compound; theory; remark; formation energy [eV atom⁻¹]
amorphous Ba89B5Si6; ML-DFT-r2SCAN; a learned potential made the glass; -0.14
Si–La–O glass (32.2 at.% Si, 1.3 at.% La and 66.4 at.% O); ML-r²SCAN+rVV10; a learned potential made the glass; -3.01
Al–La–Zr–Si–O glass (28.5 at.% Al, 5.5 at.% La, 3.5 at.% Zr, 1.6 at.% Si and 61 at.% O); ML-r²SCAN+rVV10; a learned potential made the glass; -3.35
amorphous Nb65La35 oxide; ML-r²SCAN+rVV10; a learned potential made the glass; -3.21
SiSbSe glass (atomic ratio Si:Sb:Se = 19:37:44); ML-r²SCAN+rVV10; a learned potential made the glass; -0.18
Ta–Ti–Si–O glass (15.7 at.% Ta, 8.6 at.% Ti, 6.5 at.% Si and 69.3 at.% O); ML-r²SCAN+rVV10; a learned potential made the glass; -3.07
amorphous In35Ge30S23Te12; ML-r²SCAN+rVV10; a learned potential made the glass; -0.20
Zn–Ga–Sn–In–O glass (16.7 at.% Zn, 9.2 at.% Ga, 8.3 at.% Sn, 7.5 at.% In and 58.3 at.% O); ML-r²SCAN+rVV10; a learned potential made the glass; -1.75